Neural-network predictions for possibly hypothetical materials (not first-principles results)

With ML-DFT-r2SCAN, we obtain for Ta4AgRu (No. 65) a formation energy from the elements of -0.1 eV/atom. With an ML model of a dielectric-dependent hybrid + spin-orbit coupling, we obtain for the β-Ga1.5Al0.5O3/β-Ga0.75Al1.25O3 interface, pseudomorphic on β-Al0.25In0.5Ga1.25O3(−201) (remark: this method failed a lab check) a conduction band offset (β-Al1.25Ga0.75O3 relative to β-Al0.5Ga1.5O3) of 0.7 eV. Calculations on TlSrBiCl6 (P312) with ML-r²SCAN+rVV10 yield an estimated band gap of 3.7 eV. With ML-r²SCAN+U, we obtain for SrCo(PO4)2 (No. 12) (remark: without LO-TO splitting) a maximum zone-center phonon frequency (no LO-TO splitting) of 1137 1/cm. With ML-DFT-r2SCAN, we obtain for a neutral N vacancy in ScLaN2 (P4/mmm) (N-rich) a defect formation enthalpy ΔH_f of 2.0 eV. Calculations on Sr3PtSn (P21/c) with ML-DFT-HSE06 yield an estimated band gap of 0.0 eV. Calculations on the (1 3 1) face of BiScO2 (No. 42) with ML-DFT-r2SCAN yield a surface energy σ of 0.7 J/m2. With ML-r²SCAN+rVV10, we obtain for the (0 1 0) face of Pd3Pb3Ba4 (No. 63) a surface energy σ of 0.6 J/m2. With ML-r²SCAN+rVV10, we obtain for Ba7SrCu3 (No. 8) a bulk modulus K of 11 GPa. Calculations on Ba2Pd9Au2O20 (No. 149) with ML-DFT-r2SCAN yield a plasma frequency ω_p of 1.0 eV. Calculations on SrDy2CuO5 (No. 62) with ML-DFT-r2SCAN (remark: 4f levels left out) yield an estimated band gap of 1.5 eV. With ML-DFT-r2SCAN, we obtain for Sr24Zn3CoIr8W (No. 38) an estimated band gap of 0.0 eV.